Predictions of a model fitted to DFT.

amorphous 36.1Ta2O5-55.8SiO2-8.2MgO (mol%) | an ML model of a learned potential | ρ_mass: 4.84 g/cm3
amorphous Sr59Si41 oxynitride with 22% N | an ML model of a learned potential | ρ_mass: 3.89 g/cm3